Approximate values: calculated results with some random noise added.

With the approximate HSE functional, the binding energy of the complex (neutral defects, > 0 is attractive) for a nearest-neighbor Cu_Ga–Hᵢ pair in GaAs works out to about 1.74 eV.
Applied to calcium-vacancy-assisted migration of calcium-site magnesium in fluorite-type CaF₂ (2- charge state), approximate r²SCAN gives the highest solute-jump saddle-point energy Esp as 1.0 eV.
For the tetragonal BST50(100) [perovskite (110)]/zinc-blende aluminum antimonide (110) heterointerface, we find the approximate r2SCAN+rVV10 with HSE06 band edges VBO (BaSrTi₂O₆ relative to AlSb) to be -3.5 eV.
[approximate HSE] The metastable (0/+1) level relative to the valence band maximum for a nearest-neighbor P_Ge–Hᵢ pair in quartz-type GeO₂ (remark: the host may rearrange around P_Ge–H_i(0)) is 3.49 eV.
Here the binding energy of the complex (neutral defects, > 0 is attractive) for a nearest-neighbor B_Si–B_Si pair in hafnon (HfSiO₄) (remark: the host may rearrange around B_Si–B_Si(0)) is given by approximate HSE as 0.28 eV.
This section concerns a nearest-neighbor Ge_Si–Fᵢ pair in 4H-SiC (No. 186), whose binding energy of the complex (Ge_Si× + Fᵢ• -> (Ge_Si–Fᵢ)•, > 0 is attractive) in approximate r²SCAN is about 0.13 eV.
With exchange and correlation described by approximate HSE, the binding energy of the complex (neutral defects, > 0 is attractive) for Be on B's site next to a vacancy of B in BN (F-43m) (remark: Be_B–v_B can rearrange into a lower defect) is 1.26 eV.
